Q: What does ML-r²SCAN give for Fr₄SiGeP₂ [Pmm2]?
A: The formation energy per atom is -0.39 eV/atom.